Machine-learning estimates, not calculations

{"compound": "SiC", "space_group": "F-43m", "system": "Ta migration by the interstitial mechanism, 3C, charge 0", "method": "estimated r2SCAN", "migration barrier [eV]": 1.53}
{"compound": "ZnTe", "space_group": "F-43m", "system": "Ta migration by the interstitial mechanism, zinc-blende, charge +2", "method": "estimated r2SCAN", "migration barrier [eV]": 1.57}